Estimated by a model fitted to DFT

When the molybdenum-fluorine pair (Mo_Sn–F_O) in tetragonal rutile tin(IV) oxide is calculated with estimated HSE06, the binding energy of the complex for F_O⁺ + Mo_Sn⁰ → (F_O–Mo_Sn)⁺ (positive means attraction) is 0.15 eV.
When the zinc-rhenium pair (Zn_Ga–Re_Ga) in gallium(III) antimonide is calculated with estimated HSE06, the binding energy of the complex for Re_Ga⁺ + Zn_Ga⁻ → (Re_Ga–Zn_Ga)⁰ (positive means attraction) is 0.23 eV.
When the oxygen-germanium pair (Oᵢ–Ge_Ti) in anatase titanium(IV) oxide is calculated with estimated HSE06, the binding energy of the complex for neutral pair from neutral constituents (positive means attraction) is 0.08 eV.
When the palladium-aluminum pair (Pd_C–Al_Si) in 3C-carborundum [F4̄3m, No. 216] is calculated with estimated HSE06, the binding energy of the complex for Al_Si⁰ + Pd_C²⁺ → (Al_Si–Pd_C)²⁺ (positive means attraction) is 1.7 eV.
When Br on O's site next to Nb on Hf's site in monoclinic HfO2 [P21/c] is calculated with ML-HSE06, the binding energy of the complex for Br_O⁻ + Nb_Hf⁻ → (Br_O–Nb_Hf)²⁻ (positive means attraction) is 0.63 eV.
We ran surrogate HSE06 on the strontium-cadmium pair (Sr_Ga–Cd_Ga) in gallium mononitride and found that its binding energy of the complex for Fermi level in the middle of the gap (positive means attraction) is -0.48 eV.
When the chromium-tellurium pair (Crᵢ–Te_O) in theta-aluminum(III) oxide is calculated with surrogate HSE06, the binding energy of the complex for Te_O²⁺ + Crᵢ³⁺ → (Te_O–Crᵢ)⁵⁺ (positive means attraction) is -1.48 eV.
We ran ML-predicted HSE06 on the vacancy-manganese pair (V_Ge–Mn_Ge) in hexagonal germanium(IV) oxide and found that its binding energy of the complex for Mn_Ge⁺ + V_Ge⁰ + h⁺ → (Mn_Ge–V_Ge)²⁺ (positive means attraction) is 1.77 eV.
When Ag on Si's site next to S on Si's site in diamond cubic Si [Fd-3m] is calculated with surrogate HSE06, the binding energy of the complex for Ag_Si⁻ + S_Si⁺ → (Ag_Si–S_Si)⁰ (positive means attraction) is 2.31 eV.
We ran ML-estimated HSE06 on an aluminum divacancy (V_Al–V_Al) in rhombohedral perovskite lanthanum aluminium oxide and found that its binding energy of the complex for V_Al⁻ + V_Al⁰ → (V_Al–V_Al)⁻ (positive means attraction) is 1.06 eV.
When the tin-gallium pair (Sn_Si–Ga_O) in alpha-quartz silicon(IV) oxide is calculated with ML-estimated HSE06, the binding energy of the complex for Ga_O⁻ + Sn_Si⁰ → (Ga_O–Sn_Si)⁻ (positive means attraction) is 1.14 eV.
We ran surrogate HSE06 on the phosphorus-fluorine pair (P_Ge–F_Ge) in germanium and found that its binding energy of the complex for F_Ge⁻ + P_Ge⁺ → (F_Ge–P_Ge)⁰ (positive means attraction) is 1.27 eV.
We ran surrogate HSE06 on Zr on In's site next to interstitial O in InGaZnO4 [P2/m] (an ordered alloy) and found that its binding energy of the complex for Zr_In⁺ + Oᵢ²⁻ → (Zr_In–Oᵢ)⁻ (positive means attraction) is 1.18 eV.
We ran ML-estimated HSE06 on the manganese-carbon pair (Mn_Al–C_N) in aluminium nitride and found that its binding energy of the complex for C_N³⁺ + Mn_Al²⁺ → (C_N–Mn_Al)⁵⁺ (positive means attraction) is 0.26 eV.
When the chlorine-silver pair (Cl_O–Ag_Ga) in beta-gallium sesquioxide [C2/m, No. 12] is calculated with ML-estimated HSE06, the binding energy of the complex for Ag_Ga⁰ + Cl_O⁺ → (Ag_Ga–Cl_O)⁺ (positive means attraction) is 0.67 eV.
We ran ML-predicted HSE06 on the hafnium-silver pair (Hf_Sr–Ag_Ti) in tetragonal strontium titanium trioxide and found that its binding energy of the complex for Fermi level in the middle of the gap (positive means attraction) is 0.49 eV.
We ran surrogate HSE06 on the yttrium-copper pair (Y_Si–Cu_Hf) in hafnon (hafnium(IV) silicate) and found that its binding energy of the complex for Cu_Hf³⁻ + Y_Si⁻ → (Cu_Hf–Y_Si)⁴⁻ (positive means attraction) is -0.46 eV.
When Mo on Zr's site next to Ti on Zr's site in monoclinic ZrO2 [P21/c] is calculated with estimated HSE06, the binding energy of the complex for Fermi level at the host's own trapped hole's level (positive means attraction) is -0.06 eV.
We ran ML-predicted HSE06 on Be on Cu's site next to Li on Cu's site in Cu2O [Pn-3m] and found that its binding energy of the complex for Be_Cu⁻ + Li_Cu⁰ → (Be_Cu–Li_Cu)⁻ (positive means attraction) is 0.02 eV.
When the zinc-beryllium pair (Zn_In–Be_In) in cubic diindium trioxide is calculated with surrogate HSE06, the binding energy of the complex for Be_In⁰ + Zn_In⁻ → (Be_In–Zn_In)⁻ (positive means attraction) is 0.3 eV.
We ran estimated HSE06 on P on As's site next to a vacancy of As in zinc-blende GaAs [F-43m] and found that its binding energy of the complex for P_As⁰ + V_As⁺ → (P_As–V_As)⁺ (positive means attraction) is 0.14 eV.
When the vacancy-lithium pair (V_O–Li_Zr) in ordered Hf₀.₅Zr₀.₅O₂ [Pc, No. 7] (chemically ordered alloy) is calculated with ML-estimated HSE06, the binding energy of the complex for neutral pair from neutral constituents (positive means attraction) is 6.52 eV.
When the phosphorus-boron pair (P_Ge–B_Ge) in zinc-blende Si₀.₅Ge₀.₅ (chemically ordered alloy) is calculated with estimated HSE06, the binding energy of the complex for B_Ge⁻ + P_Ge⁺ → (B_Ge–P_Ge)⁰ (positive means attraction) is 0.2 eV.
We ran surrogate HSE06 on the zinc-nitrogen pair (Znᵢ–Nᵢ) in zinc monoxide and found that its binding energy of the complex for Nᵢ⁻ + Znᵢ²⁺ → (Nᵢ–Znᵢ)⁺ (positive means attraction) is 2.08 eV.
We ran ML-estimated HSE06 on the lutetium-iodine pair (Lu_Zn–I_Te) in zinc telluride and found that its binding energy of the complex for I_Te⁺ + Lu_Zn⁻ → (I_Te–Lu_Zn)⁰ (positive means attraction) is 0.75 eV.
When the nickel-indium pair (Ni_Si–In_Si) in sinoite (disilicon dinitride oxide) is calculated with surrogate HSE06, the binding energy of the complex for Fermi level in the middle of the gap (positive means attraction) is -0.67 eV.
We ran ML-estimated HSE06 on the germanium-carbon pair (Ge_Y–C_Y) in cubic yttrium sesquioxide [Ia3̄, No. 206] and found that its binding energy of the complex for C_Y²⁺ + Ge_Y⁺ → (C_Y–Ge_Y)³⁺ (positive means attraction) is 0.83 eV.
We ran ML-predicted HSE06 on the iron-phosphorus pair (Feᵢ–P_S) in 2H-moly disulfide [P6₃/mmc, No. 194] and found that its binding energy of the complex for P_S⁻ + Feᵢ²⁺ → (P_S–Feᵢ)⁺ (positive means attraction) is 1.24 eV.
When Si on B's site next to interstitial Co in h-BN [P63/mmc] is calculated with ML-estimated HSE06, the binding energy of the complex for Si_B⁻ + Coᵢ⁺ → (Si_B–Coᵢ)⁰ (positive means attraction) is 2.19 eV.
When the vanadium interstitial neighboring the potassium interstitial in fluorite calcium difluoride is calculated with surrogate HSE06, the binding energy of the complex for Kᵢ⁺ + vanadiumᵢ²⁺ → (Kᵢ–vanadiumᵢ)³⁺ (positive means attraction) is -0.79 eV.
When the vacancy-strontium pair (V_In–Sr_In) in indium monophosphide is calculated with ML-estimated HSE06, the binding energy of the complex for Sr_In⁻ + V_In⁰ → (Sr_In–V_In)⁻ (positive means attraction) is 0.81 eV.